ML-r2SCAN predicts that an IrSi/GaN(000$\bar{1}$) Schottky contact has an interfacial energy per unit area (γ$_{int}$) of 1.50 J/m².
ML-HSE06 gives Hf incorporated on the Sc sublattice (Hf$_{\mathrm{Sc}}$) in Cu$_2$ScGaO$_4$ in #164 (remark: further charges may be stable) a transition level ε(0/+) measured from the VBM of 2.48 eV.
ML-r2SCAN+rVV10, with HSE06's ε∞ gives Sr2Mn(PO4)2 in R-3m a static dielectric constant of 15.8.
ML-r2SCAN+rVV10 gives Ga$_{21.4}$Hf$_{17.5}$O$_{49.5}$N$_{11.6}$ glass (remark: a learned potential made the glass) a formation energy of -2.50 eV atom⁻¹.
ML-r2SCAN predicts that a dilute Ca solute in Zr in P63/mmc has an E$_{sol}$ relative to the pure solute element of 1.10 eV.
ML-r2SCAN gives the YWN$_3$ (11$\bar{2}$0) surface in #161 a VBM depth below vacuum of 5.75 eV.
ML-r2SCAN+rVV10 predicts that Sn(100) on top of V-terminated V$_2$AlC(0001) (remark: this method failed a lab check) has a reversible work per unit area to separate the interface into two free surfaces of 3.36 J/m².
ML-r2SCAN with hybrid band edges gives the GaN–amorphous Ge$_{0.7}$Ta$_{0.3}$O$_{2.15}$ interface (remark: a learned potential made the glass; this method failed a lab check) a conduction band offset (CBO, Ge$_{0.7}$Ta$_{0.3}$O$_{2.15}$ relative to GaN) of 1.40 eV.
ML-HSE06+SOC gives the junction between In$_{0.375}$Al$_{0.5625}$Ga$_{0.0625}$As and GaSb$_{0.375}$As$_{0.625}$ grown on InP(001) (remark: this method failed a lab check) a valence band offset of In$_{0.375}$Al$_{0.5625}$Ga$_{0.0625}$As with respect to GaAs$_{0.625}$Sb$_{0.375}$ of -0.63 eV.
ML-r2SCAN gives the Sr$_2$BN$_2$F (001) surface in #62 a specific surface energy of 0.78 J/m².
ML-r2SCAN+rVV10 with HSE06 band edges predicts that the MgBr$_2$(0001) [P$\bar{3}$m1]/Ba$_2$NF(10$\bar{1}$4) [R$\bar{3}$m] interface has a valence band offset of MgBr$_2$ with respect to Ba$_2$NF of -4.68 eV.
ML-r2SCAN with HSE06 band edges gives Mg incorporated on the Sc sublattice (Mg$_{\mathrm{Sc}}$) in Lu$_3$ScO$_6$ in #148 (remark: further charges may be stable) a transition level ε(-/0) measured from the VBM of 1.03 eV.
ML-r2SCAN gives HfSi3 on amorphous HfO2 (remark: a learned potential made the glass; this method failed a lab check) an eWF of 3.85 eV.
ML-r2SCAN with hybrid band edges gives the 4H-SiC–amorphous Dy$_{0.8}$Sr$_{0.2}$O$_{1.4}$ interface (remark: a learned potential made the glass; this method failed a lab check; 4f levels left out) a conduction band offset (CBO, Dy$_{0.8}$Sr$_{0.2}$O$_{1.4}$ relative to 4H-SiC) of -0.34 eV.
ML-r2SCAN with HSE06 band edges predicts that an Er$_5$Ga$_3$/Ge(110) Schottky contact (remark: this method failed a lab check; 4f levels left out) has a Schottky barrier Φ$_n$ of 0.50 eV.
ML-r2SCAN+U gives Sr$_2$BaWO$_6$ in #12 an electron effective mass m* of 1.00 m_e.